Surrogate-model predictions

Crystal, Space group, System, Functional, Remark, Result
"orthorhombic IrGe (011) on a rhombohedral KErS2 (0001) substrate, coincidence cell 2", -, -, ML-r2SCAN+rVV10, this method failed a lab check, ideal work of separation 0.40 J/m2
Cs2WO2Cl4, "Imm2, No. 44", "(100) surface, from the bulk band edges", ML-DFT-r2SCAN, -, VBM depth below vacuum 6.52 eV